Task: estimate the ML-r2SCAN+rVV10 result for AcSI in #59.
Answer: formation energy -2.19 eV per atom